Machine-learning estimates, not calculations

Task: estimate the ML-r²SCAN+rVV10 result for MoSi2-type TaNi2(110) on a rhombohedral antimony triiodide (0001) substrate (remark: this method failed a lab check: work of separation).
Answer: ideal work of separation (W_sep) 1.01 J m⁻²

Q: What does ML-r²SCAN+rVV10 give for a calcium(111) coating on rhodium silicide (110) (remark: this method has passed no lab check, and failed one on pairs that react)?
A: The separation work is 2.56 J m⁻².

Q: What does ML-r²SCAN+rVV10 give for hexagonal dysprosium(10-10) on an anti-Ruddlesden-Popper Ca4P2O(001) substrate (remark: this method failed a lab check: work of separation)?
A: The ideal work of separation (W_sep) is 1.23 J m⁻².

Q: What does ML-r²SCAN+rVV10 give for hexagonal technetium(10-10) on a cubic ruthenium aluminide (100) substrate?
A: The ideal work of separation (W_sep) is 5.34 J m⁻².